Ti$_3$O$_4$Ni in Pmmm / ML-r2SCAN / shear modulus: 95 GPa